Properties predicted by machine learning for possibly hypothetical materials

Ag₄Ge₃MgV₂ in P4̄m2, No. 115 by ML-DFT (r2SCAN) → highest plasma frequency 2.51 eV
AuFeMg₈RhRu in R3̄m, No. 166 by ML-DFT (r2SCAN) → cohesive energy 2.98 eV/atom
Au₃CuGe₂ScY₂ in Amm2, No. 38 by ML-DFT (r2SCAN) → permittivity at 633 nm (ε1) 6.3
As₂Cu₃Ga₇In₂O₂₀ in I4mm, No. 107 by ML-DFT (r2SCAN) → largest longitudinal d 2.6 pC/N
C7H14CdZr2O11P2 in P-1 by ML-r²SCAN+rVV10 shifted to the HSE06 gap → birefringence at 589 nm 0.077
ordered NiHg₀.₅Cd₀.₅S₂ in Pmn2₁, No. 31, Hg on the Ni site (Hg_Ni), growth conditions giving the lowest defect formation energy by ML-r²SCAN with HSE06 band edges (remark: further charges may be stable) → formation energy with Fermi level at valence band top (charge +1) 0.07 eV
AuY₂Zn₃ in P3m1, No. 156 by ML-DFT (r2SCAN) → least unscreened plasma energy over polarisations 3.22 eV
Fe₃Ge₂Pd₂ in C2/m, No. 12 by ML-DFT (r2SCAN) → interband ε2 (1.25 eV) 28.4